Surrogate-model predictions

| compound | symmetry | system | theory | binding energy E$_{b}$ (> 0 is attractive) for neutral pair from neutral constituents [eV] |
|---|---|---|---|---|
| hexagonal La2O3 | P-3m1 | C on La's site next to C on La's site | ML-estimated hybrid DFT (HSE06) | 3.64 |